# Approximate values from a learned model for known or invented materials (not first-principles results)

[ML-r²SCAN] ordered ScHf1.5Zr0.5 in C2/c: plasma frequency = 2.78 eV
[ML-r2SCAN, averaged at 300 K, over all directions] Sn(NH3)ICl in P-1: ⟨m_h*⟩ = 1.10 m₀
[ML-r2SCAN+rVV10] CuCd2LuSe4 in I-42m, neutral Se vacancy, Se-rich: formation enthalpy = 3.15 eV
[ML-r²SCAN] SnMg3Li2P4 in P-3m1: predicted VBM–CBM gap = 0.43 eV